Task: estimate the ML-r²SCAN result for monoclinic Ba2Au8Sn [C2/m].
Answer: predicted band gap 0.00 eV